Estimates for ideal, clean interfaces

Crystal & Method & Ideal work of separation [J/m²] \\
\hline
Pbcn V2C(110) on P4/nmm ZrSiS(001) & ML-estimated r2SCAN+rVV10 & 2.57 \\
Pnnm Ti2Se(110) on P-3m1 TiSe2(0001) & ML-estimated r2SCAN+rVV10 & 2.32 \\